Surrogate-model predictions

ML-predicted r2SCAN+rVV10 run on NbGe2(10-11)/TaSi2(10-11) finished: separation work = 3.72 J m⁻²
ML-predicted r2SCAN+rVV10 run on Ta2C(10-10)/Mo2C(010) finished: separation work = 5.5 J m⁻²
ML-predicted r2SCAN+rVV10 run on Zn2SnO4(010) [spinel (110)]/CuAlTe2(110) finished: separation work = 1.56 J m⁻²
ML-predicted r2SCAN+rVV10 run on Fd-3m YPt2(100) on Fd-3m YIr2(100) finished: separation work = 5.01 J m⁻²
ML-predicted r2SCAN+rVV10 run on Mo3Ga(111)/Ti5Si4(100) finished: separation work = 4.89 J m⁻²
ML-predicted r2SCAN+rVV10 run on TiGe2(111)/NbP(101) finished: separation work = 2.5 J m⁻²
ML-predicted r2SCAN+rVV10 run on Pnma Ir2Si(001) on Pn-3m SiC2N4(110) (remark: this method failed a lab check: work of separation) finished: separation work = 0.66 J m⁻²
ML-predicted r2SCAN+rVV10 run on LaZn(110)/ZrGe2(001) finished: separation work = 2.38 J m⁻²
ML-predicted r2SCAN+rVV10 run on NbSi2(10-10)/CdTe(110) (remark: this method failed a lab check: work of separation) finished: separation work = 1.37 J m⁻²
ML-predicted r2SCAN+rVV10 run on Nb2Se3(10-1)/Pt(110) finished: separation work = 1.91 J m⁻²
ML-predicted r2SCAN+rVV10 run on Fdd2 Y3Ge5(001) on Im-3m Nb(110) finished: separation work = 3.15 J m⁻²
ML-predicted r2SCAN+rVV10 run on V(110) coating on TaN-terminated ε-TaN-type TaN(11−21) (remark: this method has passed no lab check, and failed one on pairs that react) finished: ideal work of separation (W_sep) = 4.14 J m⁻²
ML-predicted r2SCAN+rVV10 run on CuAlSe2(103)/PtF4(110) finished: separation work = 1.8 J m⁻²
ML-predicted r2SCAN+rVV10 run on Pm-3m Cu3Au(111) on Pnnm RuAs2(010) (remark: this method failed a lab check: work of separation) finished: separation work = 2 J m⁻²
ML-predicted r2SCAN+rVV10 run on ZrSi(001)/AlGaN2(010) [wurtzite (10-10)] (remark: this method failed a lab check: work of separation) finished: separation work = 2.79 J m⁻²
ML-predicted r2SCAN+rVV10 run on PdAs2(100)/MoP2(010) finished: separation work = 1.42 J m⁻²
ML-predicted r2SCAN+rVV10 run on Pt2Si(112)/RbGeI3(110) (remark: this method failed a lab check: work of separation) finished: separation work = 0.82 J m⁻²
ML-predicted r2SCAN+rVV10 run on R-3m NaInSe2(10-14) on Fm-3m CaS(100) finished: separation work = 0.91 J m⁻²
ML-predicted r2SCAN+rVV10 run on P42/mnm CoGa3(100) on P63/mmc BaAgP(10-10) (remark: this method failed a lab check: work of separation) finished: separation work = 1.39 J m⁻²
ML-predicted r2SCAN+rVV10 run on Ti3Ge(110)/Li(100) finished: separation work = 1.77 J m⁻²
ML-predicted r2SCAN+rVV10 run on Ca3SnO(110)/AgI(110) finished: separation work = 1.57 J m⁻²
ML-predicted r2SCAN+rVV10 run on TmIn3(110)/Mo2C(111) finished: separation work = 3.16 J m⁻²
ML-predicted r2SCAN+rVV10 run on LaZn(110)/YF3(010) (remark: this method failed a lab check: work of separation) finished: separation work = 0.59 J m⁻²
ML-predicted r2SCAN+rVV10 run on Rh(111) coating on Li3PO4(010) (remark: this method failed a lab check: a work of adhesion's change between two substrates) finished: ideal work of separation (W_sep) = 0.8 J m⁻²